Surrogate-model predictions for real and hypothetical materials (not simulated directly):

## Ti9V4Ga11 (Cmmm)
ML-r2SCAN results
transport spin polarization: -3 %

## Sr₂Al₂₄Ga₉Ir₆Ru₃ (P1)
ML-r2SCAN results
transport spin polarization: 10 %

## Hg2MnSbO4 (R3)
ML-r²SCAN+U results
transport spin polarization: 40 %

## La₂Y₃In₅Cu₂₀ (R-3m)
ML-r2SCAN results
transport spin polarization: 1 %

## CeTa₃MnPH₇ (P-3m1)
ML-r2SCAN results
transport spin polarization: -22 %

## TbNi₄Au (F-43m)
ML-r2SCAN results
remark: 4f moments left out
transport spin polarization: -4 %

## Th₉Mo₃N₂ (P-3m1)
ML-r2SCAN results
transport spin polarization: 0 %

## Fe₄GeB₂Pt₂Rh (C2)
ML-r2SCAN results
transport spin polarization: 52 %

## Zr₂Co₅ZnB₂ (P4/mbm)
ML-r2SCAN results
transport spin polarization: 21 %

## Ni₃In(ClO₄)₄ (Pm)
ML-r²SCAN+U results
transport spin polarization: 98 %

## MoMnCo₄ (F-43m)
ML-r2SCAN results
transport spin polarization: 10 %

## Ni₁₅Ge₃Se₁₈S₄ (P-4)
ML-r2SCAN results
transport spin polarization: 17 %

## Nb₆Al₉FeCu₃Pt (P6₃/mmc)
ML-r2SCAN results
transport spin polarization: -1 %

## Pd₆Cu₃Zn (Cm)
ML-r2SCAN results
transport spin polarization: 20 %

## CeAg₂SnBr₈ (P2/m)
ML-r²SCAN+rVV10 results
transport spin polarization: 28 %

## ZnCuO3 (Pnma)
ML-r²SCAN+U results
transport spin polarization: 74 %